Rough figures, taken from calculations and perturbed at random

[approximate HSE06] β-Si3N4, P substituting for Si beside B in place of one Si atom: binding energy evaluated at the valence band's top = 0.07 eV
[approximate HSE06] anatase TiO2, F on O's site next to a vacancy of Ti: reaction energy gain for F_O(+1) + v_Ti(-4) → F_O–v_Ti(-3) = 1.03 eV
[approximate HSE06] 4H-SiC, first-neighbour pair formed by the Cl_C substitutional defect and an extra F atom between lattice sites: binding energy of the neutral pair = 4.02 eV
[approximate HSE06] alpha-GaN, vacant nitrogen site beside manganese substituting for gallium: binding energy (positive if they attract) (between neutral defects) = 2.61 eV
[approximate HSE06] α-quartz SiO2, 1NN complex of N on the O sublattice with Hf on the Si sublattice: binding energy of the -1 complex = -0.62 eV
[approximate HSE06] bulk 2H-MoS2, Re on the Mo sublattice with one O atom in place of a host S atom as its nearest neighbour (remark: the donor level of Re_Mo is probably too deep): charge-conserving binding energy for O_S(0) + Re_Mo(0) → O_S–Re_Mo(0) = -0.18 eV
[approximate HSE06] polar orthorhombic HfO2, nearest-neighbor pair of a vacant O site and a missing Hf atom (remark: the host may rearrange around v_Hf–v_O(+1); the host may rearrange around v_Hf(-1); v_Hf can rearrange into a lower defect): pair binding energy (v_Hf(-1) + v_O(+2) → v_Hf–v_O(+1)) = 1.71 eV
[approximate HSE06] In0.5Ga0.5As, with In and Ga in alternate (001) planes (the real alloy is mostly random), S on As's site next to S on As's site: reaction energy gain for S_As(+1) + S_As(+1) → S_As–S_As(+2) = 0.01 eV